Neural-network predictions for possibly hypothetical materials:

ML-HSE06 run on orthorhombic Ge2SiP4 [#62] finished: estimated band gap = 0.95 eV
ML-r2SCAN+rVV10 run on B2 PrCd(100) deposited on L12-ordered CuAu3(110) (remark: this method failed a lab check) finished: work of separation = 3.41 J/m²